Sr3NiNb2O9 (strontium nickel niobate) (P-3m1), 300 K by ML-r2SCAN+U → phonon thermal conductivity κph in grains of size 100 nm 3.03 W/mK
Br1 H2 O6 Rb1 Te2 Zn1 (P2/c), 300 K by ML-r2SCAN → phonon thermal conductivity κph in grains of size 100 nm 0.98 W/mK
Lu1 O24 P6 Ta3 (P1), 300 K by ML-r2SCAN → phonon thermal conductivity κph in grains of size 100 nm 0.99 W/mK
Cd1 Cs1 Sc1 Te3 (Cmcm), 300 K by ML-r2SCAN+rVV10 → phonon thermal conductivity κph in grains of size 100 nm 0.87 W/mK
Ca1 O7 P2 Pt1 (Imma), 300 K by ML-r2SCAN → phonon thermal conductivity κph in grains of size 100 nm 2.97 W/mK
Lu2SeS2 (C2/c), at 300 K by ML-r2SCAN+rVV10 → phonon thermal conductivity κph in grains of size 100 nm 2.81 W/mK
BaGe7Si12 (R-3), at 300 K by ML-r2SCAN → phonon thermal conductivity κph in grains of size 100 nm 3.26 W/mK
Be6 C2 N2 Zn1 (R-3m), 300 K by ML-r2SCAN → phonon thermal conductivity κph in grains of size 100 nm 12.2 W/mK
Al4 Ba1 La4 O14 Sr1 (P-1), 300 K by ML-r2SCAN → phonon thermal conductivity κph in grains of size 100 nm 2.14 W/mK
Cd3 Mg2 O8 (C2/m), 300 K by ML-r2SCAN+U → phonon thermal conductivity κph in grains of size 100 nm 3.44 W/mK
Fe1 O6 Sb3 (Ia-3), 300 K by ML-r2SCAN+U → phonon thermal conductivity κph in grains of size 100 nm 1.62 W/mK
V2Se9 (P-1), at 300 K by ML-r2SCAN+rVV10 → phonon thermal conductivity κph in grains of size 100 nm 0.99 W/mK
TlSbS2 (thallium antimony sulfide) (R-3m), 300 K by ML-r2SCAN+rVV10 → phonon thermal conductivity κph in grains of size 100 nm 0.95 W/mK
Bi1 S6 Sc1 Sr2 (P2_1/c), 300 K by ML-r2SCAN → phonon thermal conductivity κph in grains of size 100 nm 1.29 W/mK
Cs2AgNd(BO3)2 (Pbcm), at 300 K by ML-r2SCAN → phonon thermal conductivity κph in grains of size 100 nm 0.88 W/mK
PuHf3O8 (P-1), at 300 K by ML-r2SCAN → phonon thermal conductivity κph in grains of size 100 nm 3.44 W/mK